Approximate values: calculated results with some random noise added.

This section concerns Yb₃Si₅/SiGe(001), whose p-type SBH in approximate r2SCAN with HSE06 band edges is about 0.81 eV.
System: the Al₀.₅Ga₀.₅As/GaAs(001) interface; functional: approximate DFT (r2SCAN); CBM of Al₀.₅Ga₀.₅As relative to GaAs: 0.3 eV.
Result for Ge migration by the vacancy mechanism in Cu (Fm-3m, fcc, on Cu's site, paired with a vacancy of Cu), approximate DFT (r2SCAN) level, vacancy formation energy: 0.6 eV.
Method: approximate r2SCAN+rVV10 with HSE06 band edges; property: VBM of GaS relative to HfNI; structure: HfNI on GaS (remark: this method failed a lab check: barrier for holes); value: -1.72 eV.
In approximate DFT (r2SCAN), the migration barrier height along [0 0 1] associated with In diffusing interstitially in α-quartz germanium(IV) oxide (q=+3) is 0.28 eV.
Approximate r2SCAN (Ansatz, on a learned potential's structure, coarse mesh) | a Σ5(210) grain boundary in Rh with S at interstitial site 1 and C at interstitial site 2 | GB segregation energy E_seg per defect | -0.65 eV
